Calculated results with some random noise added

ordered Hf0.5Zr0.5O2 (Pc), Ti substitutional on Hf adjacent to an Al substitutional on Hf (TiHf–AlHf), ordered alloy by approximate HSE (remark: Al_Hf–Ti_Hf can rearrange into a lower defect) -> (3-/2-) CTL above the VBM 5.09 eV
4H-silicon carbide, N substitutional on C adjacent to a Cl substitutional on C (NC–ClC) by approximate HSE -> (1+/2+) CTL above the VBM 2.58 eV
HfO2 (Pca21), F on O's site next to interstitial H by approximate HSE -> (2-/0) CTL above the VBM 5.38 eV
alpha-alumina, Ga substitutional on Al adjacent to a C substitutional on O (GaAl–CO) by approximate HSE (remark: C_O–Ga_Al(+6) may not be converged; C_O–Ga_Al(+4) may not be converged) -> (4+/6+) CTL above the VBM 0.63 eV
β-Ga2O3 (C2/m), C on O's site next to interstitial Ga by approximate HSE (remark: at or just beyond a band edge in HSE06) -> (1-/1+) CTL above the VBM 4.67 eV
bixbyite In2O3 (Ia-3), Mg on In's site next to a vacancy of O by approximate HSE -> (1+/2+) CTL above the VBM 0.55 eV
wurtzite gallium nitride, Mn substitutional on Ga adjacent to a C substitutional on N (MnGa–CN) by approximate HSE -> (1-/0) CTL above the VBM 1.85 eV
h-boron nitride, O substitutional on N adjacent to a B-on-N antisite (ON–BN) by approximate HSE -> (1-/0) CTL above the VBM 3.88 eV
α-quartz silica (P3221), vacancy on the O sublattice adjacent to an As substitutional on Si (VO–AsSi) by approximate HSE (remark: the host may rearrange around As_Si–v_O(+1)) -> (0/1+) CTL above the VBM 4.73 eV
baddeleyite (zirconia), Si substitutional on Zr adjacent to a N substitutional on O (SiZr–NO) by approximate HSE (remark: the host may rearrange around N_O–Si_Zr(+7); N_O–Si_Zr(+7) may not be converged; N_O–Si_Zr(+5) can rearrange into a lower defect; N_O–Si_Zr(+5) may not be converged) -> (5+/7+) CTL above the VBM 0.32 eV